# Surrogate-model predictions for real and hypothetical materials (not first-principles results)

At the ML-DFT-r2SCAN level, Ta₂GaTi₅B₂ (I4mm, tetragonal) shows a formation energy of -0.4 eV/atom.
At the ML-r2SCAN, quasi-harmonic to first order level, BaCuZnP₂ (C2/m, monoclinic) shows a r2SCAN-calculated average linear thermal expansivity at T = 300 K of 15 ppm/°C.